{"compound": "Mg6GeO8", "space_group": "Fm-3m", "system": "H on O's site", "method": "ML-HSE06", "remark": "further charges may be stable", "transition level above valence band (+1/0) [eV]": 4.93}
{"compound": "yttrium fluoride", "space_group": "Pnma", "system": "Li interstitial defect", "method": "ML-DD-RSH-CAM", "remark": "further charges may be stable", "transition level above valence band (+1/0) [eV]": 8.97}
{"compound": "Zn4V2O9", "space_group": "P21", "system": "Tm on Zn's site", "method": "ML-r2SCAN with HSE06 band edges", "remark": "further charges may be stable; 4f levels left out", "transition level above valence band (+1/0) [eV]": 2.98}
{"compound": "MoWSe₄", "space_group": "P6̄m2", "system": "Au interstitial defect", "method": "ML-DD-RSH-CAM", "remark": "further charges may be stable", "transition level above valence band (+1/0) [eV]": 1.15}
{"compound": "SnGe₃O₈", "space_group": "Immm", "system": "vacant Ge site", "method": "ML-r2SCAN with HSE06 band edges", "remark": "further charges may be stable", "transition level above valence band (+1/0) [eV]": 1.00}
{"compound": "CaH2As2O7", "space_group": "C2/c", "system": "interstitial O", "method": "ML-r2SCAN with HSE06 band edges", "remark": "further charges may be stable", "transition level above valence band (+1/0) [eV]": 2.08}
{"compound": "BeK₄As₂", "space_group": "R3̄m", "system": "As-on-Be antisite", "method": "ML-HSE06", "remark": "further charges may be stable", "transition level above valence band (+1/0) [eV]": 0.54}
{"compound": "Pd(NO3)2", "space_group": "P21/c", "system": "interstitial H", "method": "ML-HSE06", "remark": "further charges may be stable", "transition level above valence band (+1/0) [eV]": 1.06}
{"compound": "titanium disulfide", "space_group": "R3̄m", "system": "substitutional Nb on the Ti site", "method": "ML-r2SCAN+rVV10 with HSE06 band edges", "remark": "further charges may be stable", "transition level above valence band (+1/0) [eV]": 0.49}
{"compound": "cadmium sulfide", "space_group": "P6₄22", "system": "substitutional Nd on the Cd site", "method": "ML-HSE06", "remark": "further charges may be stable; 4f levels left out", "transition level above valence band (+1/0) [eV]": 1.72}
{"compound": "CsRb2InH6Au2", "space_group": "P1", "system": "Se on H's site", "method": "ML-DD-RSH-CAM", "remark": "further charges may be stable", "transition level above valence band (+1/0) [eV]": 1.99}
{"compound": "In₂Ni₂O₇", "space_group": "Fd3̄m", "system": "substitutional Cl on the O site", "method": "ML-HSE06", "remark": "further charges may be stable", "transition level above valence band (+1/0) [eV]": 1.72}
{"compound": "HfO₄C", "space_group": "Pbca", "system": "vacant O site", "method": "ML-DD-RSH-CAM", "remark": "further charges may be stable", "transition level above valence band (+1/0) [eV]": 4.78}
{"compound": "cesium pertechnetate", "space_group": "I4₁/a", "system": "substitutional Cl on the O site", "method": "ML-r2SCAN with HSE06 band edges", "remark": "further charges may be stable", "transition level above valence band (+1/0) [eV]": 2.94}
{"compound": "GdNbO4", "space_group": "C2/c", "system": "Nb on Gd's site", "method": "ML-HSE06", "remark": "further charges may be stable", "transition level above valence band (+1/0) [eV]": 4.08}